Surrogate-model predictions

Within surrogate HSE06, iron migration by the vacancy mechanism in HfO2 [Pca21] (polar orthorhombic, on Hf's site, paired with a vacancy of Hf, charge 0) is found to have a migration energy of 2.82 eV.
Within ML-HSE06, the nearest-neighbour pair of Be occupying one Si site and a single Ge atom replacing Si in β-Si3N4 is found to have a binding energy (positive if they attract) (Be_Si(-2) + Ge_Si(0) → Be_Si–Ge_Si(-2)) of 0.02 eV.
Cl on C moving with a neighbouring V_C with charge -1 in SiC (3C) was studied in estimated r2SCAN, where its activation energy for migration equals 4.12 eV.
Within ML-HSE06, Hf substituting for Al with Fe occupying one Al site as its nearest neighbour in θ-Al2O3 [C2/m] is found to have a binding energy of the -1 complex of 0.81 eV.
The nearest-neighbour pair of Br at a site normally held by N and a single F interstitial in wurtzite GaN was studied in estimated HSE06, where its energy released by the reaction Br_N(+2) + F_i(-1) → Br_N–F_i(+1) equals 1.34 eV.
Within surrogate HSE06, Re on the Ga site paired with a S atom occupying an As site in zinc-blende GaAs is found to have an energy released by the reaction Re_Ga(0) + S_As(+1) → Re_Ga–S_As(+1) of 0.34 eV.
One Fe atom in place of a host Al atom and B occupying one Al site side by side in wurtzite AlN was studied in ML-HSE06, where its binding energy of the complex formed via B_Al(+1) + Fe_Al(0) → B_Al–Fe_Al(+1) equals 0.32 eV.
Within ML-HSE06, Br on N's site next to interstitial Li in h-BN [P63/mmc] is found to have a charge-conserving binding energy for Br_N(0) + Li_i(-1) → Br_N–Li_i(-1) of 1.44 eV.
Cr in interstitial configuration carrying total charge +1 in rutile GeO2 was studied in ML-r2SCAN, where its migration enthalpy equals 0.54 eV.
Within ML-estimated HSE06, one Sb atom in place of a host Ti atom and the Ga-on-Ti substitution on neighbouring sites in anatase TiO2 [I41/amd] (remark: shallow levels aren't counted) is found to have a transition level above valence band (+1/0) of 0.65 eV.
Nb at a site normally held by Zr immediately neighbouring Cu substituting for Zr in monoclinic ZrO2 [P21/c] was studied in ML-predicted HSE06, where its binding energy at E_F = the host's own trapped hole's level equals 0.01 eV.
As at an O site paired with Li replacing a Ga atom in β-Ga2O3 was studied in ML-estimated HSE06, where its defect-pair binding energy for As_O(+5) + Li_Ga(0) → As_O–Li_Ga(+5) equals 6.2 eV.
Within ML-HSE06, diffusing Mn interstitials, q = +1 in Sc2O3 (bixbyite) is found to have a hopping barrier for long-range diffusion of 1.09 eV.
Mn on In's site next to interstitial Cl in bixbyite In2O3 was studied in ML-predicted HSE06, where its binding energy with pair and constituents neutral equals 0.47 eV.
A nearest-neighbor pair of interstitial Li and interstitial F in diamond was studied in ML-predicted HSE06, where its pair binding energy (F_i(-1) + Li_i(+1) → F_i–Li_i(0)) equals 2.02 eV.
The nearest-neighbour configuration of a single F atom replacing S and a vacancy left by a missing W atom in bulk 2H-WS2 was studied in ML-predicted HSE06 (remark: shallow levels aren't counted), where its transition level above valence band (0/-1) equals 0.3 eV.